These calculated values have been blurred a little, so none is exact.

In the approximate HSE06 description of S on O's site next to a vacancy of Si in alpha-quartz SiO2 (P3221), the E_bind (isolated defects minus complex) for neutral defects is 6.36 eV.
The approximate HSE06 prediction for the E_bind (isolated defects minus complex) for neutral defects of C on O's site next to Mg on Hf's site in HfZrO4 (Pc, an ordered alloy) (remark: the host may rearrange around Mg_Hf(0)) is 6.02 eV.
If approximate HSE06 is used for the complex formed by a N vacancy defect and a Mg dopant on a B site in hexagonal BN, the resulting E_bind (isolated defects minus complex) for neutral defects is 5.78 eV.
The approximate HSE06 E_bind (isolated defects minus complex) for neutral defects for Ti on Hf's site next to interstitial H in HfZrO4 (Pc, an ordered alloy) is 1.7 eV.
The approximate HSE06 result for the E_bind (isolated defects minus complex) for neutral defects of a zinc–sulfur divacancy in zinc-blende ZnS (F4̄3m) is 3.63 eV.
